Compound & Space group & Functional & Formation energy from the elements [eV per atom] \\
\hline
ZrPtCuFe & F-43m & ML-r2SCAN meta-GGA & -0.37 \\